Estimated by a model fitted to DFT

{"formula": "tetragonal Mo₂N(001) on top of cubic GdSb(100)", "xc": "surrogate r2SCAN+rVV10", "work per unit area to separate the interface into two free surfaces [J m-2]": 3}
{"formula": "hexagonal Ti(0001) on top of tetragonal ZrGeO₄(001)", "xc": "surrogate r2SCAN+rVV10", "remark": "this method failed a lab check: work of separation", "work per unit area to separate the interface into two free surfaces [J m-2]": 4.1}